Surrogate-model predictions

[ML-estimated r2SCAN+rVV10] Fm-3m Ir(110) on Im-3m Cs(110): interfacial work of separation = 1.38 J/m^2
[ML-estimated r2SCAN+rVV10] Cmcm KCuO2(010) on R-3c GaF3(11-20): interfacial work of separation = 0.43 J/m^2
[ML-estimated r2SCAN+rVV10] orthorhombic Ag3Sn(001) grown on rhombohedral Bi3Se4(0001): interfacial work of separation = 0.51 J/m^2
[ML-estimated r2SCAN+rVV10] Pm-3m NiAl(110) on F-43m AlP(110) (remark: this method failed a lab check: work of separation): interfacial work of separation = 1.53 J/m^2
[ML-estimated r2SCAN+rVV10] hexagonal Pd2Ge(10-10) grown on cubic TmAu(110): interfacial work of separation = 3 J/m^2
[ML-estimated r2SCAN+rVV10] β-Ta2N(0001) grown on hexagonal ZrB2(0001): interfacial work of separation = 8.96 J/m^2
[ML-estimated r2SCAN+rVV10] P63/mmc Cr2AlC(0001) on Pm-3m RbCaF3(100) (remark: this method failed a lab check: work of separation): interfacial work of separation = 0.62 J/m^2
[ML-estimated r2SCAN+rVV10] hexagonal NbAu2(11-20) grown on pyroxene-type BiGaO3(001) (remark: this method failed a lab check: work of separation): interfacial work of separation = 1.29 J/m^2
[ML-estimated r2SCAN+rVV10] fcc Pd(111) grown on monoclinic HfSe3(001) (remark: this method failed a lab check: work of separation): interfacial work of separation = 1.48 J/m^2
[ML-estimated r2SCAN+rVV10] C15 YPt2(100) grown on monoclinic Pd7Se2(001): interfacial work of separation = 3.73 J/m^2
[ML-estimated r2SCAN+rVV10] tetragonal Ba3SiO5(001) grown on vacancy-ordered double perovskite Cs2ZrCl6(100): interfacial work of separation = 0.38 J/m^2
[ML-estimated r2SCAN+rVV10] Pm-3m ThTe(111) on Fd-3m NdMg2(111): interfacial work of separation = 1.86 J/m^2
[ML-estimated r2SCAN+rVV10] cubic CoSi2(110) grown on orthorhombic Nb2B3(010): interfacial work of separation = 4.09 J/m^2
[ML-estimated r2SCAN+rVV10] Im-3m Li(111) on P-3m1 MgI2(0001) (remark: this method failed a lab check: work of separation): interfacial work of separation = 0.24 J/m^2
[ML-estimated r2SCAN+rVV10] Ir(001)/La2SiO5(−101) (remark: this method failed a lab check: a work of adhesion's change between two substrates): interfacial work of separation = 1.28 J/m^2
[ML-estimated r2SCAN+rVV10] Pm-3m FeNi3(100) on F-43m BeTe(100) (remark: this method failed a lab check: work of separation): interfacial work of separation = 2.11 J/m^2
[ML-estimated r2SCAN+rVV10] orthorhombic BaSiN2(010) grown on cubic CaS(100): interfacial work of separation = 0.36 J/m^2
[ML-estimated r2SCAN+rVV10] cubic Ir(110) grown on hexagonal ZrNi3(0001): interfacial work of separation = 5.1 J/m^2
[ML-estimated r2SCAN+rVV10] Pm-3m LaPd3(100) on Pnma PtSi(100): interfacial work of separation = 3.58 J/m^2
[ML-estimated r2SCAN+rVV10] cubic Fe4N(100) grown on monoclinic ZrS3(001) (remark: this method failed a lab check: work of separation): interfacial work of separation = 3.02 J/m^2
[ML-estimated r2SCAN+rVV10] monoclinic MoO2(010) grown on cubic LuPd(110): interfacial work of separation = 2.51 J/m^2
[ML-estimated r2SCAN+rVV10] Pm-3m YZn(100) on P4/nmm CuMnAs(001): interfacial work of separation = 3.15 J/m^2
[ML-estimated r2SCAN+rVV10] cubic NaF(100) grown on orthorhombic ScAlN2(010) [wurtzite (10-10)]: interfacial work of separation = 1.09 J/m^2
[ML-estimated r2SCAN+rVV10] K(110)/TaSi2(10−11) (remark: this method has passed no lab check, and failed one on pairs that react): interfacial work of separation = 1.02 J/m^2
[ML-estimated r2SCAN+rVV10] tetragonal FePt(001) grown on trigonal AgScSe2(10-12) (remark: this method failed a lab check: work of separation): interfacial work of separation = 2.34 J/m^2
[ML-estimated r2SCAN+rVV10] MAX-phase Zr2InN(10-10) grown on hexagonal ScB2(10-11): interfacial work of separation = 1.72 J/m^2
[ML-estimated r2SCAN+rVV10] cubic RhSi(100) grown on tetragonal Ta4N5(001): interfacial work of separation = 2.15 J/m^2
[ML-estimated r2SCAN+rVV10] bcc Nb(110) grown on orthorhombic Ba2ZnSb2(010) (remark: this method failed a lab check: work of separation): interfacial work of separation = 1.29 J/m^2
[ML-estimated r2SCAN+rVV10] hexagonal HfB2(10-11) grown on orthorhombic V3B4(001): interfacial work of separation = 4.64 J/m^2
[ML-estimated r2SCAN+rVV10] P4132 Mo3Al2C(110) on Fm-3m TmN(100) (remark: this method failed a lab check: work of separation): interfacial work of separation = 2.65 J/m^2
[ML-estimated r2SCAN+rVV10] I4/mmm CaO2(001) on P4/mmm TlAlF4(001): interfacial work of separation = 0.22 J/m^2
[ML-estimated r2SCAN+rVV10] cubic PbTe(111) grown on orthorhombic Pb2OClF(111): interfacial work of separation = 0.34 J/m^2